Machine-learning estimates (not first-principles results).

According to ML-DFT (r2SCAN), Y3Al on amorphous Al2O3 (remark: a learned potential made the glass) has an unrelaxed W_sep of 3.65 J m-2. According to ML-DFT (r2SCAN), Ni₃Sb in contact with HfO₂ (remark: a learned potential made the glass) has an unrelaxed W_sep of 0.59 J m-2. According to ML-DFT (r2SCAN), Os₃Ta in contact with SiO₂ (remark: a learned potential made the glass) has an unrelaxed W_sep of 1.37 J m-2. According to ML-DFT (r2SCAN), crystalline TaWN2 on amorphous ZrO2 with 4.5 O/nm² between them (remark: a learned potential made the glass) has an unrelaxed W_sep of 4.54 J m-2.